Formula & Space group & Functional & Debye temperature from the mean phonon frequency [K] \\
\hline
Y3In3ZrTe8 & R-3m & ML-r2SCAN+rVV10 & 189 \\
BaPb3Ca3TiO12 & R3 & ML-r2SCAN+U & 565 \\
Sr3Fe2TiO9 & P-3m1 & ML-r2SCAN+U & 580 \\
Nb6Co6Ge4Sb3P & P-3 & ML-r²SCAN & 384 \\
RbCl2 & I41/a & ML-r2SCAN+rVV10 & 226 \\
GdAu2(SO4)4 & C2/m & ML-r²SCAN & 954 \\
Sc3Cu4Si4 & Immm & ML-r²SCAN & 435 \\
Zn3LaAlO6 & R3m & ML-r²SCAN & 649 \\
VCdMoO6 & C2/c & ML-r²SCAN & 712 \\
BaSm2TeO5 & P4/mbm & ML-r²SCAN & 498 \\
Ca21ZnInSi7N6 & P-3m1 & ML-r²SCAN & 411 \\
Cu3SiTe & I4/mmm & ML-r²SCAN & 312 \\
VPt6Ge6 & P6/mmm & ML-r²SCAN & 270 \\
LiInGe2O6 & Pbca & ML-r²SCAN & 757 \\
CoInF6 & P-31c & ML-r2SCAN+U & 556 \\
PbY4Ti3O14 & R-3m & ML-r²SCAN & 651 \\